Approximate values: calculated results with some random noise added.

This section concerns monolayer ZrS2 on Re(0001) (remark: this method failed a lab check: a barrier's change between two contacts, against spectra), whose EF − Ev at the interface in approximate r2SCAN+rVV10 with HSE06 band edges is 1.74 eV.
Modelling an Al–B defect pair (AlB–BN) in h-boron nitride (P6_3/mmc, hexagonal) with approximate DFT-HSE06, one finds that the (-1/-2) thermodynamic transition level below the conduction band edge is about 1.14 eV.
The change in electron barrier height (ΔΦB,n) for a-Ti0.33Si0.67/Si (contact sample 4, dopant: In_Si, plane 2, site 4, NN: 4 Si), according to approximate r2SCAN (VASP, relaxed, spin orbit: False), is 0.35 eV.
We report the approximate r2SCAN+rVV10 with HSE06 band edges conduction-band edge of the film above that of the substrate for the CrBr3(0001) [R-3]/WS2(0001) [P6_3/mmc] interface as -0.3 eV.
Note on the Ga0.8125In0.1875As/Ge heterojunction, pseudomorphic on Ge(110) (remark: this method failed a lab check: barrier for electrons): conduction-band edge of the second layer above that of the first layer with approximate HSE06 + spin-orbit coupling is -0.1 eV.
In the approximate DFT-HSE06 description of a vacancy–H defect pair (V_La–H_i) in hexagonal lanthanum oxide (remark: the host may rearrange around v_La–H_i(0); the host may rearrange around v_La(0)), the binding energy Eb (positive means attraction) for neutral defects is 5.08 eV.
